Estimated by a model fitted to DFT

V3Si(111) covered by HfTe2(0001)
functional: surrogate r2SCAN+rVV10
work of separation: 1.97 J/m²

Sn(100) covered by AlB2(0001)
functional: surrogate r2SCAN+rVV10
work of separation: 1.21 J/m²

Fm-3m SrS(100) on P63/mmc CuScO2(10-10)
functional: surrogate r2SCAN+rVV10
work of separation: 0.49 J/m²

RbAgO(101) covered by ThRh3(111)
functional: surrogate r2SCAN+rVV10
remark: this method failed a lab check: work of separation
work of separation: 1.54 J/m²